Surrogate-model predictions

SiC (P63mc), Bi migration by the vacancy mechanism, 4H, on Si's site, paired with a vacancy of Si, charge -1 by estimated r²SCAN => migration barrier 4.29 eV
Al2O3 (R-3c), Al-vacancy-assisted migration of Al-site Mn, corundum, q = -1 by surrogate r²SCAN => migration barrier 2.81 eV
ZnTe (F-43m), As_i diffusion, zinc-blende, q = -1 by ML-estimated r²SCAN => migration barrier 0.58 eV
GaP (F-43m), Te_i diffusion, zinc-blende, q = 0 by ML-r²SCAN => migration barrier 0.96 eV
YOF (R-3m), Pd_i diffusion, rhombohedral, q = 0 by surrogate r²SCAN => migration barrier 1.3 eV
Si3N4 (P6_3/m), Lu_i diffusion, β-phase, q = +1 by ML-predicted HSE => migration barrier 0.46 eV
ZnS (F-43m), Sn_i diffusion, zinc-blende, q = +1 by surrogate r²SCAN => migration barrier 0.83 eV
Sc2O3 (Ia-3), Sb_i diffusion, bixbyite, q = +5 by estimated r²SCAN => migration barrier 2.56 eV
ZrSiO4 (I41/amd), Pt migration by the interstitial mechanism, zircon-type, charge +2 by ML-estimated HSE => migration barrier 1.13 eV
GaSb (F-43m), Mn migration by the interstitial mechanism, zinc-blende, charge +1 by estimated r²SCAN => migration barrier 0.32 eV
C (Fd-3m), Cr_i diffusion, diamond-cubic, q = +2 by estimated r²SCAN => migration barrier 2.47 eV
BeO (P6_3mc), Y_i diffusion, wurtzite, q = +1 by ML-r²SCAN => migration barrier 1.29 eV
CdTe (F-43m), Ti_i diffusion, zinc-blende, q = +1 by ML-predicted r²SCAN => migration barrier 1.05 eV
GeO2 (P4_2/mnm), Pd_i diffusion, rutile, q = +2 by ML-estimated HSE => migration barrier 0.91 eV
Ge (Fd-3m), Fe_i diffusion, diamond-cubic, q = +2 by estimated r²SCAN => migration barrier 0.41 eV
ZrO2 (P4_2/nmc), interstitial vanadium diffusion, tetragonal, q = +1 by surrogate r²SCAN => migration barrier 2.15 eV
TiO2 (P42/mnm), Mn migration by the interstitial mechanism, rutile, charge +4 by ML-r²SCAN => migration barrier 1.12 eV
YF3 (Pnma), La migration by the interstitial mechanism, orthorhombic, charge +3 by ML-r²SCAN => migration barrier 1.96 eV
AlAs (F-43m), As-vacancy-assisted migration of As-site Ga, zinc-blende, q = +1 by surrogate r²SCAN => migration barrier 2.45 eV
HfO2 (Pca21), Y migration by the vacancy mechanism, polar orthorhombic, on Hf's site, paired with a vacancy of Hf, charge -5 by ML-r²SCAN => migration barrier 2.88 eV
InGaAs2 (P-4m2), Ti_i diffusion, ordered zinc-blende, q = +1 by estimated HSE => migration barrier 0.96 eV
GaN (P6_3mc), Mo_i diffusion, wurtzite, q = +4 by ML-predicted HSE => migration barrier 1.83 eV
Si (Fd-3m), Si-vacancy-assisted migration of Si-site Re, diamond-cubic, q = +2 by estimated r²SCAN => migration barrier 2.04 eV
ZnSe (F-43m), Re migration by the interstitial mechanism, zinc-blende, charge +3 by ML-estimated HSE => migration barrier 1.26 eV
Ni (Fm-3m), Ni-vacancy-assisted migration of Ni-site La, fcc by ML-r²SCAN => migration barrier 1.67 eV
La2O3 (P-3m1), Pd_i diffusion, hexagonal, q = +3 by surrogate HSE => migration barrier 1.58 eV
NiSi (Pnma), Cl migration by the vacancy mechanism, orthorhombic, on Ni's site, paired with a vacancy of Ni by estimated r²SCAN => migration barrier 2.19 eV
SnO2 (P4_2/mnm), Fe_i diffusion, rutile, q = +2 by surrogate HSE => migration barrier 0.51 eV
TaN (P-6m2), O migration by the vacancy mechanism, WC-type, on Ta's site, paired with a vacancy of Ta by surrogate r²SCAN => migration barrier 4.21 eV
AlN (P6_3mc), Pd_i diffusion, wurtzite, q = +1 by ML-r²SCAN => migration barrier 1.08 eV
HfSiO4 (I4_1/amd), Ar_i diffusion, zircon-type, q = 0 by ML-r²SCAN => migration barrier 0.15 eV
BN (P63/mmc), Co migration by the interstitial mechanism, hexagonal, charge 0 by estimated HSE => migration barrier 0.15 eV